hafnium silicon telluride (space group P4/ncc) was studied in ML-DFT (r2SCAN), where its bulk modulus B0 equals 42.6 GPa.

Within ML-r²SCAN+U, CaGa2AuTc4O12 (space group Immm) is found to have a bulk modulus B0 of 218 GPa.

Sr2Cu2CoO7 (space group P1) was studied in ML-r²SCAN+U, where its bulk modulus B0 equals 102 GPa.

Zr5Ti10Zn2Bi6Rh (space group I4/mcm) was studied in ML-DFT (r2SCAN), where its bulk modulus B0 equals 106 GPa.

CuPdGa2 (space group Fm-3m) was studied in ML-DFT (r2SCAN), where its bulk modulus B0 equals 136 GPa.

Cs2GeSe3 (space group C2/m) was studied in ML-DFT-PBEsol, where its bulk modulus B0 equals 13.1 GPa.

Within ML-DFT-PBEsol, Ti4Ga2C3 (space group R-3m) is found to have a bulk modulus B0 of 162 GPa.

CaYCuS3 (space group Pnma) was studied in ML-r²SCAN+rVV10, where its bulk modulus B0 equals 68 GPa.

Al2Ge (space group P-4m2) was studied in ML-DFT (r2SCAN), where its bulk modulus B0 equals 76 GPa.

Ag2CaO2 (space group P-3m1) was studied in ML-r²SCAN+U, where its bulk modulus B0 equals 102 GPa.

BaSiIn (space group Pnma) was studied in ML-DFT (r2SCAN), where its bulk modulus B0 equals 37.5 GPa.

Within ML-DFT (r2SCAN), Ti2GaAu (space group P4mm) is found to have a bulk modulus B0 of 134 GPa.

SrAl6Si4 (space group P-6m2) was studied in ML-DFT (r2SCAN), where its bulk modulus B0 equals 76 GPa.

NiAl3O8 (space group Cmmm) was studied in ML-r²SCAN+U, where its bulk modulus B0 equals 241 GPa.

La2Sc7In7O24 (space group P-1) was studied in ML-r²SCAN+D4, where its bulk modulus B0 equals 171 GPa.

La6Mg23Si (space group C2/m) was studied in ML-DFT (r2SCAN), where its bulk modulus B0 equals 38.8 GPa.